ScCrCl6 (Fm-3m), (110) surface, from the bulk band edges
functional: ML-r2SCAN+U
ionization potential: 8.26 eV

Li3Mg2PN4 (P-3m1, trigonal)
functional: ML-r2SCAN
modulus of rigidity: 82 GPa

monolayer SnO on In(101)
functional: ML-r2SCAN+rVV10
work per unit area to rigidly separate the interface: 0.37 J m⁻²

a-(ZrO2)0.41(SiO2)0.3(HfO2)0.2(TiO2)0.09
functional: ML-r2SCAN+rVV10
remark: a learned potential made the glass
ΔE_form: -3.41 eV/atom